ML estimates for materials that may not exist

[ML-r2SCAN] Ru2P on InAs(001): interface energy = 0.95 J/m²